Estimated by a model fitted to DFT

Task: estimate the ML-predicted r2SCAN+rVV10 result for cubic SrHg (111) covered by trigonal Sc2C (0001).
Answer: work of separation 1.94 J/m²